Surrogate-model predictions

Task: estimate the ML-estimated HSE06 result for a complex of Ge substituting for Mg and a Ti_Mg substitution in periclase (MgO) (remark: shallow levels aren't counted).
Answer: thermodynamic charge transition level (+1/0) from the valence band 4.94 eV

Q: What does ML-HSE06 give for Lu on Hf's site next to Lu on Hf's site in HfO2 (Pca21) (remark: shallow levels aren't counted)?
A: The ε(+1/0) − E_V is 0.47 eV.

Q: What does estimated HSE06 give for a beryllium atom occupying a germanium site paired with beryllium substituting for germanium in tetragonal GeO2 (remark: shallow levels aren't counted)?
A: The +1/0 charge-state transition energy above the VBM is 0.06 eV.

Q: What does surrogate HSE06 give for Ca at a site normally held by Si with the Al_Si substitutional defect as its nearest neighbour in α-quartz SiO2 (remark: shallow levels aren't counted)?
A: The ε(-1/-2) above the valence band maximum is 3.52 eV.

Q: What does estimated HSE06 give for Hf on Al's site next to interstitial C in α-Al2O3 (R-3c) (remark: shallow levels aren't counted)?
A: The position of the +5/+3 level above the VBM is 1.53 eV.

Q: What does estimated HSE06 give for substitutional P on the Se site and Na occupying one W site side by side in bulk 2H-WSe2 (remark: shallow levels aren't counted)?
A: The -2/-3 level relative to the VBM is 1.35 eV.

Task: estimate the estimated HSE06 result for substitutional S on the N site in the first coordination shell of Lu occupying one B site in bulk hexagonal BN (remark: shallow levels aren't counted).
Answer: +1/0 charge-state transition energy above the VBM 3.78 eV